Estimates, from a fitted model

Columns: ML-estimated heat of formation [eV/atom]; ML-estimated polycrystalline Young's modulus [GPa]; ML-estimated rigidity modulus [GPa]
Sb₀.₁₅P₀.₈₅S₁.₀₄₃, -0.22 20.4 8.3
CoICl₅, -0.58 17.9 7.0
Mn₃Zn₂₂, -0.07 116 43.0
Te0.9Se0.1, -0.03 41.1 15.5
iron(II) selenate, -1.2 82 32.4
Zn3GeRh2, -0.47 162 59
PtBr2, -0.32 22.6 8.7
Li₂O₁₃Sn₆, -2.0 182 71
HNO3, -0.43 20.3 8.1
Li₂CBr₆ (Fm3̄m, #225), -0.78 13.3 5.3
TaCu₃S₃, -0.63 70 26.9
Ba₃Tl₂F₁₂, -3.2 62 24.1
CsDyO₂, -3.0 120 45.7
Ta₀.₄Nb₀.₆Te₄, -0.32 59 23.2
barium nitride, -0.67 35.7 13.7
Tl₅S₃, -0.33 20.3 7.9
YAl₄Te, -0.53 97 38.7
SbIO, -0.9 37.3 15.2
Ce2Mg5Ge4, -0.60 100 42.3
F-43m Fe0.8Cr0.2N0.91, -0.32 185 71
PrHo₃PtS₈, -1.9 98 39.3
Ge₂Se, -0.19 51 20.9
MnFe, -0.03 212 83
Na₉Te₂As₃O₁₆, -1.8 62 24.3